Crystal & Method & Remark & Electron injection barrier [eV] \\
\hline
NiSi$_{2}$ (111)/SrH$_{2}$ (001) interface & ML-r²SCAN+rVV10 with HSE06 band edges & this method failed a lab check & 1.14 \\